Formula; Theory; Remark; Predicted Tauc band gap [eV]
amorphous S8Sb30Se62; ML-r2SCAN with HSE06's shift; "a learned potential made the glass; this method failed a lab check"; 1.23
amorphous Si0.6Ti0.4OxNy (N/(N+O) = 0.37); ML-r2SCAN with HSE06's shift; "a learned potential made the glass; this method failed a lab check"; 3.48
amorphous W31As6Te42Se21; ML-r2SCAN with HSE06's shift; "a learned potential made the glass; this method failed a lab check"; 1.39
amorphous Ge37Sb21Se42; ML-r2SCAN with HSE06's shift; "a learned potential made the glass; this method failed a lab check"; 0.63